Estimated by a model fitted to DFT

α-Al2O3 (space group R-3c), Ta on Al's site next to a vacancy of O by ML-predicted HSE06 → fixed-charge binding energy (q = -2) 3 eV
anatase TiO2, Li on Ti's site next to interstitial H by estimated HSE06 → reaction energy gain for Li_Ti(-3) + H_i(+1) → Li_Ti–H_i(-2) 0.62 eV
diamond-cubic Ge, nearest-neighbor pair of a sulfur atom occupying a germanium site and substitutional iodine on the germanium sublattice by ML-HSE06 → binding energy (positive if they attract) (between neutral defects) 2.05 eV
polar orthorhombic HfO2 (space group Pca21), substitutional Ti on the Hf site in the first coordination shell of Hf substituting for O by surrogate HSE06 → energy released by the reaction Hf_O(-2) + Ti_Hf(-2) → Hf_O–Ti_Hf(-4) 0.65 eV